Machine-learning estimates for possibly hypothetical materials (not simulated directly):

Formula & Theory & Remark & Mass per unit volume [g/cm3] \\
\hline
CoWB glass (atomic ratio Co:W:B = 49:18:33) & ML-DFT-r2SCAN & a learned potential made the glass & 11.07 \\